The following values are all machine-learning estimates of the named functional's results, rather than calculations or measurements. Some random noise has been added.

Note that the ML-predicted HSE06 total cluster binding energy for a single Ge2N2V defect in Si (Fd-3m) (remark: all defects neutral) is 6.0 eV.
Estimated work of adhesion (energy per area to part the interface into relaxed surfaces, leaving the impurity where the energy is lower) for an overlayer of Ni(111) on Si3N4(0001) (β-silicon nitride structure) with N at a coverage of 0.56 ML at the buried interface (remark: not checked against measurements) (ML-predicted r2SCAN): about 1.66 J/m2.
For the interstitial trapping energy for Ru at an interstitial site added to a vacancy decorated with one Sn on adjacent substitutional sites in silicon (remark: all defects neutral), the ML-predicted HSE06 value is 3.3 eV.
The ML-predicted r2SCAN result for the interface segregation energy of interstitial N at the interface between Os and Si(111) (remark: an idealized interface) is -2.0 eV.
For the Zn_i defect next to Nb occupying one Ge site in SiGe, ordered as zinc blende (the real alloy is random) (remark: all defects neutral), the ML-predicted HSE06 pairwise binding energy is about 1.1 eV.
The ML-predicted r2SCAN+rVV10 functional places the relaxed separation energy per unit area for a layer of Re(0001) on a substrate of HfO2(101) (tetragonal zirconia structure) with an amount of B equivalent to 0.71 ML sandwiched between them (remark: this method failed a lab check: a work of adhesion's change between two substrates) at 1.4 J/m2.
Density functional theory with ML-predicted r2SCAN+rVV10 puts the work of separation for the In(101)/BaF2(111) (fluorite structure) stack with O at a dose of 1.2e15 cm^-2 between the layers (remark: this method failed a lab check: a work of adhesion's change between two substrates) at 0.7 J/m².
At the ML-predicted HSE06 level, the defect binding energy (pair and separate parts all uncharged, positive means bound) for a single P atom replacing O and the Mn interstitial in adjacent positions in the orthorhombic Si2N2O lattice is 4.98 eV.
Our ML-predicted r2SCAN estimate of the best-site segregation energy (interface minus semiconductor interior) for an interstitial Na atom placed at the Al-on-Si(111) interface (remark: an idealized interface) is -1.7 eV.
What does ML-predicted HSE06 give for the binding energy (cost of moving the two defects far apart, all species neutral) of zinc-blende InP with substitutional Mn on the In site sitting right next to O on the P sublattice? -0.21 eV.
We report the ML-predicted HSE06 defect-pair binding energy for the nearest-neighbour configuration of the Cd-on-Sn substitution and Cl occupying one O site in rutile SnO2 (remark: all defects neutral) as about 3.2 eV.
